1. Mo3Si4Ti3 (Amm2): ML-r2SCAN speed of longitudinal sound waves 7.67 km s⁻¹